Surrogate-model predictions

Formula & Space group & System & Theory & Remark & Result \\
\hline
zircon, ZrSiO4 & - & F_O-Y_Zr pair & ML-HSE06 & shallow levels aren't counted & ε(+1/0) − E_V 0.05 eV \\
LaAlO3 & R-3c & interstitial N diffusion, rhombohedral, charge -1 & ML-predicted HSE06 & - & kinetic barrier to long-range diffusion 1.47 eV \\
beta-Si3N4 & - & Fe replacing a Si atom next to a Mn atom at an interstitial site & estimated HSE06 & - & binding energy (positive if they attract) (Fe_Si(0) + Mn_i(+2) → Fe_Si–Mn_i(+2)) 1.75 eV \\
B4 ZnO & - & Ga on Zn's site next to Sn on Zn's site & ML-predicted HSE06 & - & binding energy (positive if they attract) (Fermi level at the conduction band's bottom) -0.05 eV \\
alpha-tin monoxide & - & defect pair of an In atom occupying a Sn lattice site and the vanadium interstitial & ML-estimated HSE & - & binding energy of the complex (> 0 is attractive) for (In$_{Sn}$-vanadium$_{i}$)$^{+}$ from In$_{Sn}^{-}$ + vanadium$_{i}^{2+}$ 0.75 eV \\
wurtzite AlN & - & As at a N site paired with a vacant N site & ML-predicted HSE06 & - & energy released by the reaction As_N(+1) + v_N(+1) → As_N–v_N(+2) 0.45 eV \\
monoclinic ZrO2 & - & B on Zr's site next to Cd on Zr's site & ML-predicted HSE06 & - & binding energy in the neutral charge state 1.27 eV \\
4H-SiC & - & complex of Sn at a site normally held by C and the Cu_i defect at nearest-neighbour separation & ML-estimated HSE06 & shallow levels aren't counted & energy of the +2/+1 transition above the valence band top 0.3 eV \\